Machine-learning estimates, not calculations

{"compound": "P63/mmc Co(10-10) on P4/mmm TiAl(001)", "method": "surrogate r²SCAN+rVV10", "work of separation [J/m²]": 5}
{"compound": "film of Ni (001) on antifluorite-structured Li2O (110)", "method": "surrogate r²SCAN+rVV10", "remark": "this method failed a lab check: a work of adhesion's change between two substrates", "work of separation [J/m²]": 1.4}